Learned estimates of DFT results:

Bi$_2$(SO$_4$)$_3$ (bismuth(III) sulfate) (R$\bar{3}$c, No. 167); ML-DFT-HSE06; reflectivity below the band gap: 0.061
ZnP$_2$ (zinc diphosphide) (C2/c, No. 15); ML-DFT-r2SCAN; reflectivity below the band gap: 0.27
Y$_4$Al$_4$SnRu$_3$O$_{20}$ (P2$_1$2$_1$2$_1$, No. 19); ML-DFT-HSE06; reflectivity below the band gap: 0.13
Zr(NH3)2C2O4 (C2/c); ML-DFT-HSE06; reflectivity below the band gap: 0.062
FeTaYSr4S2O7 (R3m, no. 160); ML-r²SCAN+U and HSE06; reflectivity below the band gap: 0.12
Ag$_2$HfTeO$_6$ (P2/c, No. 13); ML-DFT-HSE06; reflectivity below the band gap: 0.12
Au$_3$TaSe$_4$ (P$\bar{4}$3m, No. 215); ML-r²SCAN and r²SCAN+rVV10; reflectivity below the band gap: 0.22
BaRh$_2$O(PO$_4$)$_2$ (C2, No. 5); ML-r²SCAN+U and HSE06; reflectivity below the band gap: 0.11
LuMnO$_3$ (lutetium manganite) (Pnma, No. 62); ML-r²SCAN+U and HSE06; reflectivity below the band gap: 0.14
RbCr2F7 (P2/m); ML-DFT-HSE06; reflectivity below the band gap: 0.041
Rb2U3O8(TeO3)2 (P-1); ML-DFT-r2SCAN; reflectivity below the band gap: 0.10
K$_4$Pu$_2$Cr$_4$Bi$_2$S$_{15}$ (I23, No. 197); ML-DFT-r2SCAN; reflectivity below the band gap: 0.21
La$_2$(SO$_4$)$_3$ (lanthanum sulfate) (C2/m, No. 12); ML-DFT-HSE06; reflectivity below the band gap: 0.051
SrPdF6 (R-3); ML-DFT-r2SCAN; reflectivity below the band gap: 0.054
Mg$_6$ZrO$_8$ (Fm$\bar{3}$m, No. 225); ML-DFT-HSE06; reflectivity below the band gap: 0.08
CaTi2O5 (Cmc21); ML-DFT-r2SCAN; reflectivity below the band gap: 0.14
Ba$_8$MnCr$_3$Fe$_4$O$_{20}$ (C2/m, No. 12); ML-DFT-HSE06; reflectivity below the band gap: 0.14
K$_3$La$_4$NbZn$_2$O$_{12}$ (C2, No. 5); ML-r²SCAN and HSE06; reflectivity below the band gap: 0.10
Pb$_2$Ga$_2$S$_5$ (I4$_1$22, No. 98); ML-DFT-HSE06; reflectivity below the band gap: 0.22
BaMn2O(SeO4)2 (C2); ML-r²SCAN+U and HSE06; reflectivity below the band gap: 0.09
Sb2O3 (P21/c); ML-DFT-HSE06; reflectivity below the band gap: 0.13
BaMgO2 (P3121); ML-DFT-HSE06; reflectivity below the band gap: 0.08
RbCa3RuO6 (R-3c); ML-DFT-HSE06; reflectivity below the band gap: 0.12
Ba$_3$PtO$_2$ (Immm, No. 71); ML-r²SCAN and r²SCAN+rVV10; reflectivity below the band gap: 0.18